Crystal & Space group & Functional & Bulk modulus [GPa] \\
\hline
tetragonal RbAl5P4Te2 & P-421m & ML-r2SCAN & 53 \\